ML estimates for possibly hypothetical materials (not calculations).

We ran ML-r2SCAN with HSE06 band edges on Al_{Se} in AgSe₂Y in P2₁2₁2₁, no. 19 (in the growth environment that most promotes this defect) (remark: further charges may be stable) and found that its defect formation energy at mid-gap is 4.4 eV. We ran ML-r2SCAN with HSE06 band edges on S on O's site in LiTa3O8 in C2/c (in the growth that favours it most) (remark: further charges may be stable) and found that its defect formation energy at mid-gap is 1.0 eV. We ran ML-r2SCAN with HSE06 band edges on Si_{Ga} in GaMg₂N₄P in Pmn2₁, no. 31 (in the growth environment that most promotes this defect) (remark: further charges may be stable) and found that its defect formation energy at mid-gap is 0.5 eV. We ran ML-r2SCAN with HSE06 band edges on Inᵢ in In₂Li₆Mo₂O₁₅Ti₂ in Cm, no. 8 (in the growth environment that most promotes this defect) (remark: further charges may be stable) and found that its defect formation energy at mid-gap is 2.0 eV. We ran ML-r2SCAN+rVV10 with HSE06 band edges on V_{S} in CdS (cadmium sulfide) in F-43m, no. 216 (in the growth environment that most promotes this defect) (remark: further charges may be stable) and found that its defect formation energy at mid-gap is 1.2 eV. When N_{O} in tetragonal zirconia (in the growth environment that most promotes this defect) is calculated with ML-r2SCAN with HSE06 band edges (remark: further charges may be stable), the defect formation energy at mid-gap is 1.4 eV. We ran ML-r2SCAN+rVV10 with HSE06 band edges on In vacancy in ZnIn2TeSe3 in P1 (in the growth that favours it most) (remark: further charges may be stable) and found that its defect formation energy at mid-gap is 2.4 eV. We ran ML-r2SCAN with HSE06 band edges on N_{O} in Al₂Ca₄O₁₁Si₂ in C2, no. 5 (in the growth environment that most promotes this defect) (remark: further charges may be stable) and found that its defect formation energy at mid-gap is 0.8 eV. When Te vacancy in TmAgTe2 in P212121 (in the growth that favours it most) is calculated with ML-r2SCAN with HSE06 band edges (remark: further charges may be stable), the defect formation energy at mid-gap is 2.6 eV. We ran ML-r2SCAN+rVV10 with HSE06 band edges on F_{Se} in Mo₇PtSe₁₆ in P1, no. 1 (in the growth environment that most promotes this defect) (remark: further charges may be stable) and found that its defect formation energy at mid-gap is 1.3 eV. When N_{Se} in AuKSe in Cmcm, no. 63 (in the growth environment that most promotes this defect) is calculated with ML-r2SCAN+rVV10 with HSE06 band edges (remark: further charges may be stable), the defect formation energy at mid-gap is 3.6 eV. We ran ML-r2SCAN with HSE06 band edges on Au_{In} in CaFe2O4-type strontium indate (in the growth environment that most promotes this defect) (remark: further charges may be stable) and found that its defect formation energy at mid-gap is 1.7 eV. We ran ML-r2SCAN with HSE06 band edges on Ti_{Al} in Al₁₄Ca₁₁O₃₂ in C2, no. 5 (in the growth environment that most promotes this defect) (remark: further charges may be stable) and found that its defect formation energy at mid-gap is -0.7 eV. We ran ML-r2SCAN with HSE06 band edges on O on N's site in Ca3Au(CN)3 in P63/m (in the growth that favours it most) (remark: further charges may be stable) and found that its defect formation energy at mid-gap is 2.2 eV. We ran ML-r2SCAN with HSE06 band edges on S on Sb's site in Dy3Ag3Sb4 in I-43d (in the growth that favours it most) (remark: further charges may be stable) and found that its defect formation energy at mid-gap is 1.6 eV. We ran an ML model of the study of a defect (r2SCAN, against HSE06's band edges) on Ti_{Ta} in O₆PaRb₂Ta in P-1, no. 2 (remark: further charges may be stable) and found that its defect formation energy E_f (E_F at midgap, most favorable chemical potentials) is 0.2 eV. When Si on B's site in BaBi2B4O10 in P21/c (in the growth that favours it most) is calculated with ML-r2SCAN with HSE06 band edges (remark: further charges may be stable), the defect formation energy at mid-gap is 0.6 eV. We ran ML-r2SCAN with HSE06 band edges on Zn_{In} in InPO₄ (indium phosphate) in Cmcm, no. 63 (in the growth environment that most promotes this defect) (remark: further charges may be stable) and found that its defect formation energy at mid-gap is 0.6 eV. When Hᵢ in Cu₂In₂S₃Se in C2, no. 5 is calculated with an ML model of the study of a defect (r2SCAN, against HSE06's band edges) (remark: further charges may be stable), the defect formation energy E_f (E_F at midgap, most favorable chemical potentials) is 1.4 eV. We ran ML-r2SCAN+rVV10 with HSE06 band edges on W_{Sb} in GeMgSb₂ in I-42d, no. 122 (in the growth environment that most promotes this defect) (remark: further charges may be stable) and found that its defect formation energy at mid-gap is 3.9 eV. We ran ML-r2SCAN with HSE06 band edges on Fe_{Al} in SrAl₂Si₂O₈ (strontium aluminosilicate) in P-4, no. 81 (in the growth environment that most promotes this defect) (remark: further charges may be stable) and found that its defect formation energy at mid-gap is 0.4 eV. When interstitial Cl in InSe in P63/mmc is calculated with an ML model of the study of a defect (r2SCAN+rVV10, against HSE06's band edges) (remark: further charges may be stable), the defect formation energy E_f (E_F at midgap, most favorable chemical potentials) is 1.2 eV. When Y on Th's site in Rb4ThMo4O16 in C2/c (in the growth that favours it most) is calculated with ML-r2SCAN with HSE06 band edges (remark: further charges may be stable), the defect formation energy at mid-gap is 0.5 eV. We ran an ML model of the study of a defect (r2SCAN+rVV10, against HSE06's band edges) on Hᵢ in As₁₄B₂Be₃Mg₃Si₁₀ in P1, no. 1 (remark: further charges may be stable) and found that its defect formation energy E_f (E_F at midgap, most favorable chemical potentials) is 1.3 eV.